None of the values below was calculated or measured; each is a machine-learned estimate of what the named method would yield. Some random noise has been added.

The film-substrate work of separation (including relaxation, with the impurity remaining on the surface where it is more stable) that ML-r2SCAN assigns to a film of Al(001) on SrVO3(110) (cubic perovskite structure) with 12.1 atoms of N per square nanometre at the interface (remark: not checked against measurements) is 1.58 J/m².
In ML-r2SCAN+rVV10, the work of separation associated with the interface between Rh(001) and La2SiO5(-101) (X1 oxyorthosilicate structure) containing C impurities at 9.7e14 cm⁻² (remark: this method failed a lab check: a work of adhesion's change between two substrates) is about 0.9 J/m².
The short answer is that the ML-r2SCAN relaxed separation work (lower of the values for leaving the impurity on the film or on the substrate) for the interface between Sr(001) and BaO-ended cubic perovskite-type BaZrO3(001) containing Mn at 4.3 atoms per nm² (remark: not checked against measurements) is about 0.4 J/m2.
With the ML-r2SCAN functional, the interfacial work of separation for an overlayer of Ta(110) on C-ended antiperovskite-type Ti3AlC(111) with 3.9e14 atoms/cm² of H at the buried interface (remark: not checked against measurements) works out to 4.76 J/m².
